Task: estimate the ML model of the study of adsorption in HSE06+D4 (starting from r2SCAN's structures) result for the (113) surface of MnNi2Pd3 (space group Pmmm).
Answer: ΔE_H* (HSE06+D4) -0.73 eV

Task: estimate the ML-DFT (r2SCAN) result for Eu2Cd6H3Se3I7 (space group P21).
Answer: compression modulus 19.4 GPa

Task: estimate the ML-hybrid DFT (HSE06) result for La1 Lu2 O9 Zn3 (space group C2/c).
Answer: predicted energy gap 0.14 eV

Q: What does ML-r2SCAN and r2SCAN+rVV10 give for La1 P1 Se1 Sr1 (space group R3m)?
A: The static k value is 17.9.

Q: What does ML-hybrid DFT (HSE06) give for Ge1 H3 Na1 S1 (space group C2/m)?
A: The predicted energy gap is 4.15 eV.

Task: estimate the ML-r2SCAN+rVV10 result for Cd1 Cs2 P2 Rb2 (space group P-1).
Answer: predicted energy gap 0.84 eV

Task: estimate the ML-DFT (r2SCAN) result for the (112) face of hafnium trialuminide (space group I4/mmm).
Answer: work function φ 4.17 eV

Task: estimate the ML-r2SCAN+rVV10 with HSE06 band edges result for magnesium substituting for scandium (Mg(Sc)) in Ag1 Ba1 Sc1 Se3 (space group P21/m) (growth conditions giving the lowest defect formation energy) (remark: further charges may be stable).
Answer: formation energy for EF in the middle of the band gap -0.05 eV

Q: What does ML-r2SCAN+rVV10 give for MoB(110) with a Pt3Sn(111) overlayer (remark: this method failed a lab check)?
A: The work of separation is 3.32 J m-2.

Q: What does ML-DFT (r2SCAN) give for the (11-20) surface of Zn3Al (space group P63/mmc)?
A: The work function φ is 4.26 eV.

Q: What does ML-r2SCAN+rVV10 give for Pb3 Pt1 Se4 (space group Cm)?
A: The ħω_p is 1.37 eV.

Task: estimate the ML-r2SCAN with HSE06 band edges result for the WB2–Si(001) interface, with Mo segregated at the interface (remark: this method failed a lab check).
Answer: n-type Schottky barrier 0.50 eV

Task: estimate the ML-r2SCAN and r2SCAN+rVV10 result for Sr(AsF6)2 (space group P1).
Answer: static k value 4.64

Q: What does ML-r2SCAN+rVV10 with HSE06 band edges give for a cubic SmRh(111) contact on tetragonal MgAs4(100) (remark: this method failed a lab check; 4f levels left out)?
A: The n-type Schottky barrier is 0.67 eV.

Task: estimate the ML-DFT (r2SCAN) result for the (111) face of Ag1 Ba2 Ga8 (space group P4/mmm).
Answer: E_surf 0.50 J m-2

Q: What does ML-DFT (r2SCAN) give for the (0001) surface of LaMg2Pd9 (space group R-3m)?
A: The work function φ is 3.80 eV.

Q: What does ML-DFT (r2SCAN) give for Cu2CoNi (space group Fm-3m)?
A: The formation enthalpy is 0.11 eV/atom.

Q: What does ML-TASK give for Al1 C2 Ta1 (space group I-42d)?
A: The predicted energy gap is 1.17 eV.

Q: What does ML-r2SCAN+rVV10 with HSE06 band edges give for P4/ncc Sr3SiO5(101) on Fm-3m NaI(100)?
A: The valence band step from NaI to Sr3SiO5 is -0.01 eV.

Task: estimate the ML-hybrid DFT (HSE06) result for the (10-14) face of Ga1 O3 Y1 (space group R-3c) (from the bulk band edges).
Answer: ionization energy 7.85 eV

Task: estimate the ML-r2SCAN+rVV10 result for C8H4Cu2BrN5 (space group C2/c).
Answer: average electron effective mass 5.2 m₀

Q: What does ML-DFT (r2SCAN) give for amorphous W-Al-B-Hf (26 at.% Al, 22 at.% B and 14 at.% Hf, balance W) (remark: a learned potential made the glass)?
A: The density ρ is 11.92 g/cm^3.

Task: estimate the ML-r2SCAN+rVV10 result for the (100) face of As4 Ca2 K4 Ti1 (space group Cc).
Answer: ionization energy 2.45 eV

Task: estimate the ML-HSE06 + spin-orbit coupling result for Si0.71875Ge0.21875Sn0.0625/Si0.03125Ge0.96875 on Si(001) (remark: this method failed a lab check).
Answer: valence band step from Si0.03125Ge0.96875 to Si0.71875Ge0.21875Sn0.0625 -0.55 eV